P3N5 (triphosphorus pentanitride) in C2/c, silicon substituting for nitrogen by ML-HSE06 (remark: further charges may be stable) => (+1/0) donor level above the valence band 1.25 eV
Li3HfF7 in Cm by ML-r2SCAN => hole effective mass 10.6 m_0
Zn0.125Mg0.875S–GaAs heterointerface (substrate: Al0.8125Ga0.1875P(110)) by ML-HSE06 + spin-orbit coupling (remark: this method failed a lab check) => CBO (GaAs − Zn0.125Mg0.875S) -0.27 eV
TiTe2–single-layer GaSe interface by ML-r2SCAN+rVV10 with HSE06 band edges (remark: this method failed a lab check) => n-type Schottky barrier height 1.58 eV
GdIn3O6 in P2/c, (010) face, from the bulk band edges by ML-HSE06 => E_vac − E_VBM 7.38 eV
La4Mg5Sn6 in Cmc21 by ML-r2SCAN => compression modulus 52 GPa
Sr2Cd2Sb3 in C2/m by ML-r2SCAN => electron band mass 0.230 m_0
CaSrPa4O12 in P4/mmm by ML-HSE06 => estimated band gap E_g 4.43 eV